InTiTaO₆ (indium titanium tantalum oxide) in P4₂nm; ML-r2SCAN meta-GGA; optical permittivity ε_opt 5.34
AmAgPbF₉ (americium silver lead fluoride) in P1; ML-HSE06 hybrid DFT; optical permittivity ε_opt 2.76
B₂SbP in P4̄m2; ML-HSEsol; optical permittivity ε_opt 9.6
YCrGaO₆ (yttrium chromium gallium oxide) in P3̄1c; ML-r2SCAN+U and HSE06; optical permittivity ε_opt 5.87
Sc2Pt2O5 in P42/m; ML-HSE06 hybrid DFT; optical permittivity ε_opt 6.22
YInO₂ (yttrium indium oxide) in R3m; ML-r2SCAN and HSE06; optical permittivity ε_opt 6.15
ZnAu₂O₄ (zinc gold oxide) in I4₁/a; ML-HSE06 hybrid DFT; optical permittivity ε_opt 6.47
SmGa3(BO3)4 in R32; ML-HSE06 hybrid DFT; optical permittivity ε_opt 3.23